# Learned estimates of DFT results for real and hypothetical materials (not calculations)

formula	space group	theory	remark	result
In0.375Al0.5625Ga0.0625As–InAlSb (In fraction 0.1875) heterointerface, (110) orientation, at the in-plane lattice constant of GaSb	-	ML-HSE06+SOC	this method failed a lab check	hole barrier from the first layer into the second -0.50 eV
ordered Ba0.2Sr0.8S	P2_1/c	ML-hybrid DFT (HSE06)	-	predicted band gap 3.35 eV